* ZnAl2GeN4 in Pc, #7: ML-hybrid DFT (HSE06) estimated band gap 4.4 eV
* Rb6PbSe4 in P63mc, #186: ML-hybrid DFT (HSE06) estimated band gap 2.3 eV
* Lu2SbO2 in Pbcn: ML-hybrid DFT (HSE06) estimated band gap 0.0 eV
* C28H30MnN4O8 in P-1, #2: ML-hybrid DFT (HSE06) estimated band gap 2.8 eV
* Hg2PbSiP4 in I-4, #82: ML-hybrid DFT (HSE06) estimated band gap 0.2 eV
* PdMg8Hg2MoSe12 in P1: ML-hybrid DFT (HSE06) estimated band gap 1.0 eV
* BaLiBiS10 in Cmc21, #36: ML-HSEsol estimated band gap 2.3 eV
* Rb2ZnSnTe4 in I-42m, #121: ML-hybrid DFT (HSE06) estimated band gap 1.4 eV